# Surrogate-model predictions for materials that may not exist (not first-principles results)

ML-HSE06 + spin-orbit coupling run on Al0.6875Ga0.3125As/Al0.9375Ga0.0625As on InP(001) (remark: this method failed a lab check) finished: VBO (Al0.6875Ga0.3125As − Al0.9375Ga0.0625As) = 0.15 eV
ML-HSE06 + spin-orbit coupling run on Hg0.25Zn0.75Se0.625Te0.375/In0.625Al0.375As on GaP(001) (remark: this method failed a lab check) finished: VBO (Hg0.25Zn0.75Se0.625Te0.375 − In0.625Al0.375As) = -0.03 eV